| crystal | symmetry | functional | log moment slope with log volume |
|---|---|---|---|
| Ni₄Mn₄O₁₇(O₂) | P1 | ML-r2SCAN+U | 0.3 |